MoSi2N4 monolayer on an IrO2(110) electrode by ML-r2SCAN+rVV10 => ideal work of separation (unrelaxed) 0.51 J m-2
monolayer TiS3 on Ir(110) by ML-r2SCAN+rVV10 => ideal work of separation (unrelaxed) 3.06 J m-2
monolayer InSe on Ru(10-11) by ML-r2SCAN+rVV10 => ideal work of separation (unrelaxed) 3.56 J m-2
ZrSe3 monolayer on a ZrSiSe electrode by ML-r2SCAN+rVV10 => ideal work of separation (unrelaxed) 0.34 J m-2
PbI2 monolayer on a NiSi2(110) electrode by ML-r2SCAN+rVV10 => ideal work of separation (unrelaxed) 0.26 J m-2
BiOI monolayer on a TiTe2 electrode by ML-r2SCAN+rVV10 => ideal work of separation (unrelaxed) 0.22 J m-2
MoS2 monolayer on a Sb(01-12) electrode by ML-r2SCAN+rVV10 => ideal work of separation (unrelaxed) 0.36 J m-2
MoTe2 monolayer on an Au(111) electrode by ML-r2SCAN+rVV10 => ideal work of separation (unrelaxed) 0.77 J m-2
MoSSe monolayer (S side down) on a Mg(10-10) electrode by ML-r2SCAN+rVV10 => ideal work of separation (unrelaxed) 0.71 J m-2
ZrNCl monolayer on an Os(0001) electrode by ML-r2SCAN+rVV10 => ideal work of separation (unrelaxed) 0.36 J m-2
ZrS3 monolayer on a Ni(111) electrode by ML-r2SCAN+rVV10 => ideal work of separation (unrelaxed) 2.45 J m-2
SnS2 monolayer on a Ta(111) electrode by ML-r2SCAN+rVV10 => ideal work of separation (unrelaxed) 8.95 J m-2
monolayer ZrNCl on AuIn2(111) by ML-r2SCAN+rVV10 => ideal work of separation (unrelaxed) 0.29 J m-2
monolayer GaS on Pb(100) by ML-r2SCAN+rVV10 => ideal work of separation (unrelaxed) 0.25 J m-2
GeS monolayer on a Ru(10-11) electrode by ML-r2SCAN+rVV10 => ideal work of separation (unrelaxed) 3.54 J m-2
arsenene monolayer on a Mg(10-10) electrode by ML-r2SCAN+rVV10 => ideal work of separation (unrelaxed) 0.53 J m-2